Within ML-r2SCAN+rVV10, ordered RuTe0.5S1.5 (R3) is found to have a m_h* of 2.1 m_e.
Within ML-DFT (r2SCAN), a neutral Ir monovacancy (V_Ir) in CaIrB (P-6m2) (Ir-rich) is found to have a defect formation energy of 2.6 eV.
Within ML-r2SCAN+rVV10, UO2(ClO4)2 (P-1) is found to have a G of 9 GPa.
Within ML-DFT (r2SCAN), Hf7SnO16 (P-4m2) (remark: without LO-TO splitting) is found to have a highest phonon wavenumber at q = 0 (without LO–TO splitting) of 730 cm-1.
Ga on Al's site in AgCuAlGaTe4 (I-4) (in the growth that favours it most) was studied in ML-r2SCAN+rVV10 with HSE06 band edges (remark: further charges may be stable), where its formation energy ΔE_f with the Fermi level at the center of the bandgap equals 0.0 eV.
As12H18 (P-1) was studied in ML-hybrid DFT (HSE06), where its estimated E_g equals 2.7 eV.
Within ML-r2SCAN+rVV10 with HSE06 band edges, 1L-α-In2Se3 (tetrahedral In down)/W(110) (remark: this method failed a lab check) is found to have an n-SBH of 0.5 eV.
Ca2CdCl6 (Pnnm) was studied in ML-r2SCAN+rVV10, where its estimated E_g equals 4.9 eV.